Compound & Space group & Case & Method & Remark & Result \\
\hline
P41212 SiO2(100) on I-42m Zr3GeO8(101) & - & - & ML-r2SCAN+rVV10 with HSE06 band edges & - & valence offset (film less substrate) -0.4 eV \\
gold diantimonide/AlGaN₂ (000-1) Schottky junction & - & - & ML-r2SCAN with HSE06 band edges & this method failed a lab check & electron barrier 2.4 eV \\
Y2CoN & Immm & - & ML-r2SCAN+rVV10 & - & shear modulus 55 GPa \\
melt-quenched amorphous Ni₀.₄₃Fe₀.₂₄Ga₀.₀₅B₀.₂₈ & - & - & ML-r2SCAN & a learned potential made the glass & formation energy -0.1 eV/atom \\
(001) orthorhombic barium aluminate surface & Pnma & - & ML-r2SCAN+rVV10 & - & surface energy 0.9 J/m² \\
stannite Cu₂CdGeTe₄ & - & In_Cd defect & ML-r2SCAN+rVV10 with HSE06 band edges & further charges may be stable & transition level above valence band (+1/0) 0.7 eV \\
hexagonal LaAl₃Te₆ & P6₄22 & - & ML-r2SCAN+rVV10 & - & shear modulus 16 GPa \\
ZrNi₂Ga/silicon (111) Schottky junction & - & - & ML-r2SCAN with HSE06 band edges & this method failed a lab check & electron barrier 0.4 eV \\